Estimates, from a fitted model

Columns: ML-estimated band gap E_g [eV]; ML-estimated static dielectric constant; ML-estimated incompressibility [GPa]; ML-estimated Young's modulus [GPa]; ML-estimated shear modulus [GPa]
LiZr2FeO6: 2.38, 25.8, 157, 192, 75
Ba3Ho2P4O16 (Pbcn): 6.87, 10.0, 77, 96, 38.7
AgBSiS4: 3.37, 8.1, 46.1, 60, 22.9
K2Ti3O7: 3.37, 19.1, 98, 125, 46.6
Al8Se7.9Te7.1: 1.82, 11.7, 25.7, 36.8, 14.5
As5IO7: 3.16, 10.0, 22.8, 38.9, 16.0
Ba2Sc0.8Y1.2Zn4O11.08: 3.62, 15.4, 117, 136, 53
Ga0.19Al1.81S3 (P61): 3.86, 9.3, 53, 73, 28.3
La2.4Pr0.6WO6Cl3: 3.74, 17.7, 94, 108, 41.9
Mn0.2TeSn0.8: 0.37, 73, 37.5, 52, 19.5
CaNa10O20Ti2V4: 3.14, 9.4, 60, 84, 33.3
Na4CaZn3As4: 1.15, 17.1, 40.4, 61, 25.2
LiV3Sn2O12 (R-3): 2.82, 11.2, 74, 101, 40.3
MgSnAs2: 1.11, 12.1, 54, 60, 23.6
AgIn3Sb2Se2: 0.34, 13.5, 46.2, 44.8, 17.3
SbPRu: 0.59, 29.7, 144, 253, 106
K2Mn2Zn4Si3.2Al0.8O15 (Imm2): 4.29, 8.0, 86, 83, 32.1
MoBr2.92Cs0.08: 2.23, 5.6, 14.5, 20.1, 7.8
Cs2AgBi0.16Sb0.84Br6 (Fm-3m): 2.13, 13.3, 23.1, 23.2, 8.9
CuBiSe6Cl2: 1.20, 16.1, 24.7, 29.8, 11.5
AgBiSeO0.94As0.06: 0.99, 115, 74, 68, 27.5
Ce2Ge2Te4Se: 0.56, 36.8, 44.7, 61, 24.1
Re0.29W0.71O3: 1.97, 49.0, 130, 194, 78
Fe0.61Ba0.39Te: 0.14, 21.0, 31.0, 44.5, 17.0